- Pd4Zn4Nd3 (Immm): ML-r²SCAN (remark: 4f levels left out) predicted E_gap 0.0 eV